Neural-network predictions:

Fm-3m NaH(100) on P213 RuSi(100) was studied in ML-r2SCAN+rVV10, where its potential step due to the interface dipole equals -2.4 eV. Within ML-r2SCAN+rVV10, Fm-3m Cs2TeCl6(111) on Immm CsO(011) is found to have a potential step due to the interface dipole of 1.8 eV. Within ML-r2SCAN+rVV10, ZrW2(110) [Fd-3m] deposited on Se(10-10) [P3121] is found to have a potential step due to the interface dipole of -1.0 eV. Within ML-r2SCAN+rVV10, I-42m Cu2ZnSiTe4(110) on C2/c Ta2O5(100) is found to have a potential step due to the interface dipole of 0.2 eV. RbSmSe2(10-11) [R-3m] deposited on CaHBr(001) [P4/nmm] was studied in ML-r2SCAN+rVV10, where its potential step due to the interface dipole equals -0.5 eV. Within ML-r2SCAN+rVV10, Ti3Al(10-10) [P63/mmc] deposited on HfO2(010) [Pbca] is found to have a potential step due to the interface dipole of -0.3 eV. Within ML-r2SCAN+rVV10, CaPtO3(011) [Cmcm] deposited on AlN(100) [Fm-3m] is found to have a potential step due to the interface dipole of 0.9 eV. Within ML-r2SCAN+rVV10, HfSiO4(110) [I41/amd] deposited on Mg2PN3(100) [Cmc21] is found to have a potential step due to the interface dipole of 1.3 eV.